Surrogate-model predictions

Fd-3m ZnGa2O4 (100) covered by Pm-3m Ti3AlC (100) by ML-r2SCAN+rVV10 (remark: this method failed a lab check: work of separation) => separation work 3.64 J/m2
P63/mmc Mo2GaC(10-10) on I41md NbP(101) by ML-r2SCAN+rVV10 => separation work 2.43 J/m2
P63/mmc TlInS2 (0001) covered by C2/m TaSb2 (001) by ML-r2SCAN+rVV10 (remark: this method failed a lab check: work of separation) => separation work 0.8 J/m2
P4/nmm LaCuOS (001) covered by I-42d ZnSnP2 (100) by ML-r2SCAN+rVV10 => separation work 1.05 J/m2
Ni(111) on LaPO4(010) (monazite structure) by ML-r2SCAN+rVV10 (remark: this method failed a lab check: a work of adhesion's change between two substrates) => ideal work of separation (W_sep) 0.77 J/m2
P42/mnm MnF2 (110) covered by Cmcm TiSi2 (001) by ML-r2SCAN+rVV10 (remark: this method failed a lab check: work of separation) => separation work 0.89 J/m2
P42/mnm RuO2(100) on R-3m Y2C(0001) by ML-r2SCAN+rVV10 => separation work 4.47 J/m2
Fm-3m Pt(110) on Fd-3m NdPt2(100) by ML-r2SCAN+rVV10 => separation work 4.56 J/m2
Cu (111) on top of LiCl (110) by ML-r2SCAN+rVV10 (remark: this method failed a lab check: a work of adhesion's change between two substrates) => ideal work of separation (W_sep) 0.53 J/m2
P-31c Ti6O (10-10) covered by Pnma Cr3C (001) by ML-r2SCAN+rVV10 => separation work 5.4 J/m2
Pm-3m ZrRh3 (100) covered by Fm-3m Ca (100) by ML-r2SCAN+rVV10 => separation work 2.98 J/m2
I41md TaP(103) on R-3m Ge4As2Te7(0001) by ML-r2SCAN+rVV10 (remark: this method failed a lab check: work of separation) => separation work 0.58 J/m2
Im-3m W (110) covered by Pm-3m VRh3 (100) by ML-r2SCAN+rVV10 => separation work 6.33 J/m2
F-43m BAs(111)B on I41/amd ScPO4(100) by ML-r2SCAN+rVV10 => separation work 1.1 J/m2
P4132 Ta3Al2C (110) covered by Fm-3m Th (110) by ML-r2SCAN+rVV10 => separation work 3.45 J/m2
Pnma YAlO3 (110) covered by P63/mmc Mg (10-10) by ML-r2SCAN+rVV10 (remark: this method failed a lab check: work of separation) => separation work 1.22 J/m2